# Output of a DFT surrogate for real and hypothetical materials

Crystal & Space group & Theory & Result \\
\hline
monoclinic Ac2ScVO6 & P21/c, no. 14 & ML-r²SCAN+U & energy advantage of parallel spin alignment over the best alternative arrangement -3 meV per magnetic atom \\
triclinic ScFe2CoH6Rh2O12 & P-1, no. 2 & ML-r²SCAN+rVV10 & elastic stiffness constant C11 197 GPa \\
hexagonal GaTi4N3 & P63/mmc, no. 194 & ML-r2SCAN & R at λ = 633 nm 65.2 % \\
tetragonal Zr4MnPd3 & P4/mmm, no. 123 & ML-r2SCAN & resistivity–mean free path product along the worst axis 24.0 ×10⁻¹⁶ Ω m² \\
La2CoRuSi2 & P-4m2 & ML-r2SCAN & elastic stiffness constant C12 57 GPa \\
Ba10La9Hf3Cr12P6 & Pmm2 & ML-r²SCAN+rVV10 & imaginary part of the interband dielectric function at 5 eV 5.50 \\
orthorhombic Cd2GaSbS2 & Cmc21, no. 36 & ML-r²SCAN+rVV10 and PBEsol+U & magnitude of the hydrostatic piezoelectric strain constant 1.17 pC/N \\
P-3m1 Nd2O3(0001) on P6/mmm SrPd5(0001) & - & ML-r²SCAN+rVV10 & minimum distance across the interface d_min 2.17 Å \\
rhombohedral Zn4Pd2CuAu & R-3m, no. 166 & ML-r2SCAN & dip position in the reflection spectrum 452 nm \\
R-3m NaYS2(0001) on R-3c FeBO3(10-11) & - & ML-r²SCAN+rVV10 & dipole-induced potential shift at the interface -2.36 eV \\
Li4FeIrO6 & C2 & ML-HSE06, of the electrons alone, at long wavelengths & refractive index (RI) 2.42 \\
tetragonal Sr12Cr3BiO20 & P4/ncc, no. 130 & ML-r2SCAN & r2SCAN gap without SOC 0.44 eV \\